FeMgOSe in Cmc2₁ / ML-r²SCAN and HSE06 / electronic permittivity: 4.94